Au₂Co₆Ga₅Tb (Amm2), (0 1 0) slab by an ML model of the study of adsorption in HSE06 (starting from r2SCAN's structures) → energy of nitrogen adsorption with the Heyd–Scuseria–Ernzerhof (HSE06) functional 0.03 eV
Ga₂Mg₃Ge₂O₁₀ (P1) by ML-r2SCAN meta-GGA → high-frequency relative permittivity 3.35